| Crystal | Space group | Functional | Room-temperature resistivity [uOhm cm] |
|---|---|---|---|
| Sr3W3N5O3 | P6/mmm | ML-r²SCAN | 45.8 |
| Hf3W | P63/mmc | ML-r²SCAN | 63 |